strontium dialuminate (001) surface (space group C2/c), from the bulk band edges by ML-r2SCAN -> E_vac − E_VBM 6.53 eV